Compound	Functional	Remark	n-type barrier height [eV]
P21/m TaSe3(001) on R-3m RbLaO2(0001)	ML-r²SCAN+rVV10 with HSE06 band edges	this method failed a lab check	4.09
antiperovskite Ti$_{3}$InN (100)/rhombohedral TlBiTe$_{2}$ (10$\bar{1}$4)	ML-r²SCAN+rVV10 with HSE06 band edges	this method failed a lab check	-0.34
P-6m2 WN(0001) on P63/mmc BN(0001)	ML-r²SCAN+rVV10 with HSE06 band edges	this method failed a lab check	2.97
fcc Au (111)/monoclinic AsS$_{2}$ (100)	ML-r²SCAN+rVV10 with HSE06 band edges	this method failed a lab check	0.76
orthorhombic FeAl$_{6}$ (100)/tetragonal LaCuOS (001)	ML-r²SCAN+rVV10 with HSE06 band edges	this method failed a lab check	1.59
P63/mmc Ti3Al(20-21) on P-4m2 InGaAs2(100) [zincblende (110)]	ML-r²SCAN+rVV10 with HSE06 band edges	this method failed a lab check	-0.12
Pm-3n Mo3Si(110) on P-3m1 CaO2H2(0001)	ML-r²SCAN+rVV10 with HSE06 band edges	this method failed a lab check	1.60
rutile IrO$_{2}$ (110)/orthorhombic BaH$_{2}$ (100)	ML-r²SCAN+rVV10 with HSE06 band edges	this method failed a lab check	2.27
monoclinic TaSe$_{3}$ (001)/orthorhombic SrCO$_{3}$ (001)	ML-r²SCAN+rVV10 with HSE06 band edges	this method failed a lab check	5.32
cubic V$_{3}$Si (110)/cubic GaAs (110)	ML-r²SCAN+rVV10 with HSE06 band edges	this method failed a lab check	0.73
P-6m2 TaN(10-10) on Pmn21 Te2SO7(010)	ML-r²SCAN+rVV10 with HSE06 band edges	this method failed a lab check	0.92
hexagonal Co (0001)/hexagonal SrP (10$\bar{1}$0)	ML-r²SCAN+rVV10 with HSE06 band edges	this method failed a lab check	0.25
hexagonal TaB$_{2}$ (10$\bar{1}$2)/hexagonal GaN (10$\bar{1}$0)	ML-r²SCAN+rVV10 with HSE06 band edges	this method failed a lab check	0.94
cubic NiAl (110)/trigonal BaMg$_{2}$Bi$_{2}$ (0001)	ML-r²SCAN+rVV10 with HSE06 band edges	this method failed a lab check	0.43
I4/mcm V5Si3(100) on Pnma Ca2GeO4(100)	ML-r²SCAN+rVV10 with HSE06 band edges	this method failed a lab check	0.59
Pnnm CuSe2(001) on Pnma LaRhO3(001), fit 3	ML-r²SCAN+rVV10 with HSE06 band edges	this method failed a lab check	1.10
body-centered tetragonal In (001)/cubic Li$_{2}$Se (110), fit 3	ML-r²SCAN+rVV10 with HSE06 band edges	this method failed a lab check	1.53
fcc Ni (100)/cubic ZnAl$_{2}$O$_{4}$ (100)	ML-r²SCAN+rVV10 with HSE06 band edges	this method failed a lab check	2.46
fcc Au (111)/cubic Lu$_{2}$O$_{3}$ (110)	ML-r²SCAN+rVV10 with HSE06 band edges	this method failed a lab check	3.25
hexagonal NbSi$_{2}$ (10$\bar{1}$0)/β-PbF$_{2}$ (110)	ML-r²SCAN+rVV10 with HSE06 band edges	this method failed a lab check	1.53
hexagonal SrPd$_{5}$ (11$\bar{2}$1)/orthorhombic Ag$_{3}$AsS$_{4}$ (110)	ML-r²SCAN+rVV10 with HSE06 band edges	this method failed a lab check	0.49
Im-3m Fe(100) on Pmc21 AlGaN2(010) [wurtzite (10-10)]	ML-r²SCAN+rVV10 with HSE06 band edges	this method failed a lab check	1.94
Fm-3m Pd(100) on F-43m SiC(110)	ML-r²SCAN+rVV10 with HSE06 band edges	this method failed a lab check	0.86
TiSi$_{2}$ (010) (Fddd)/orthorhombic PbO (100)	ML-r²SCAN+rVV10 with HSE06 band edges	this method failed a lab check	0.79